Machine-learning estimates, not calculations

Calculations on orthorhombic LaRh(010) covered by fcc copper(111) with ML-r2SCAN+rVV10 yield a work of interfacial separation of 2.26 J/m^2.
Calculations on tetragonal silver pertechnetate (001) covered by chalcopyrite CaGeN2(110) with ML-r2SCAN+rVV10 yield a work of interfacial separation of 1.25 J/m^2.
Calculations on RuAl(110) on Zr-ended ZrB2(0001) (aluminium diboride structure) with ML-r2SCAN+rVV10 (remark: this method has passed no lab check, and failed one on pairs that react) yield a work of separation (WoS) of 4.71 J/m^2.
With ML-r2SCAN+rVV10, we obtain for Pm-3m FeNi3(111) on P63mc CdS(0001)A (remark: this method failed a lab check: work of separation) a work of interfacial separation of 1.89 J/m^2.
Calculations on the nickel monoaluminide (110)/lithium phosphate (110) interface with ML-r2SCAN+rVV10 (remark: this method failed a lab check: a work of adhesion's change between two substrates) yield a work of separation (WoS) of 0.57 J/m^2.
With ML-r2SCAN+rVV10, we obtain for cubic manganese(II) oxide (100) covered by cubic LaMg(100) (remark: this method failed a lab check: work of separation) a work of interfacial separation of 1.43 J/m^2.
Calculations on P2/c ZnWO4(110) on P63mc ZnS(0001)A with ML-r2SCAN+rVV10 yield a work of interfacial separation of 1.04 J/m^2.
With ML-r2SCAN+rVV10, we obtain for cubic germanium(100) covered by NaCl-type thorium monophosphide (100) (remark: this method failed a lab check: work of separation) a work of interfacial separation of 1.72 J/m^2.
Calculations on chalcopyrite copper indium telluride (110) covered by cubic ScAuSn(110) with ML-r2SCAN+rVV10 yield a work of interfacial separation of 1.65 J/m^2.
Calculations on orthorhombic Ir3Si4(100) covered by oP10-CrB4(100) with ML-r2SCAN+rVV10 yield a work of interfacial separation of 4.06 J/m^2.
With ML-r2SCAN+rVV10, we obtain for rhombohedral cadmium cyanamide (11-20) covered by tetragonal niobium phosphide (101) (remark: this method failed a lab check: work of separation) a work of interfacial separation of 1.25 J/m^2.
Calculations on hexagonal Pd2Ge(10-10) covered by fcc copper(110) with ML-r2SCAN+rVV10 yield a work of interfacial separation of 3.16 J/m^2.